# Neural-network predictions for known or invented materials (not calculations)

crystal & space group & system & functional & remark & result \\
\hline
tetragonal CaCl$_{2}$ & - & - & ML-r²SCAN & - & average linear thermal expansion coefficient at 300 K 16 ppm/K \\
ZnSi$_{7}$P$_{2}$ & I$\bar{4}$m2 & - & ML-HSE06 with spin-orbit coupling where it matters, over all directions & - & average electron effective mass 0.3 m_e \\
amorphous As65Al35 oxynitride with 19% N & - & - & ML-r²SCAN & a learned potential made the glass & predicted E$_{g}$ including tail states 2.8 eV \\
Ba$_{4}$IrO$_{6}$ (barium iridium oxide) & R$\bar{3}$c & - & ML-r2SCAN+rVV10 & - & formation enthalpy -2.4 eV per atom \\
PbAgS bilayer & - & - & ML-r2SCAN+rVV10 & this method failed a lab check & reversible work of separation per unit interface area 0.43 J/m^2 \\
amorphous Hf$_{2}$In$_{2}$O$_{7}$/InGaAs$_{2}$ gate stack & - & - & ML-r2SCAN with hybrid band edges & a learned potential made the glass; this method failed a lab check & conduction-edge offset (Hf$_{2}$In$_{2}$O$_{7}$ relative to InGaAs$_{2}$) 1.0 eV \\
SrS$_{2}$O$_{7}$ & P$\bar{1}$ & - & ML-r²SCAN & - & formation enthalpy -1.9 eV per atom \\
Mo (111)/single-layer α-In$_{2}$Se$_{3}$ (tetrahedral In down) contact & - & - & ML-r2SCAN+rVV10 with HSE06 band edges & this method failed a lab check & Schottky barrier height for electrons 0.4 eV \\
bodieite (Bi$_{2}$SO$_{10}$Te$_{2}$) & - & O-site F, optimal growth conditions for forming the defect & ML-r2SCAN with HSE06 band edges & further charges may be stable & formation energy with the Fermi level at midgap 0.4 eV \\
PoS2 & P1 & at 300 K & ML-r2SCAN+rVV10 & - & isotopically pure lattice thermal conductivity 1.6 W/(m K) \\
a-Se-Te-Nb (28 at.% Te and 13 at.% Nb, balance Se) & - & - & ML-r2SCAN+rVV10 & a learned potential made the glass & ρ 4.9 g/cm³ \\
amorphous aluminum boron oxide (Al$_{0.52}$B$_{0.48}$O$_{1.5}$) & - & - & ML-r2SCAN+rVV10 & a learned potential made the glass & formation energy per atom -2.9 eV per atom \\
Bi$_{2}$InAsO$_{7}$ & I$\bar{4}$2d & - & ML-r²SCAN & - & average electron effective mass 0.7 m_e \\
Sr$_{2}$CuP$_{2}$O$_{8}$ & C2/m & absolute temperature 300 K & ML-r²SCAN & - & isotopically pure lattice thermal conductivity 3.0 W/(m K) \\
KCuCl2F & I4/mcm & (001) surface, from the bulk band edges & ML-r²SCAN & - & E$_{vac}$ − E$_{VBM}$ 5.8 eV \\
amorphous Hf38Si25Ga20Y17 oxide & - & - & ML-r2SCAN with HSE06's shift & a learned potential made the glass; this method failed a lab check & predicted E$_{Tauc}$ 5.6 eV \\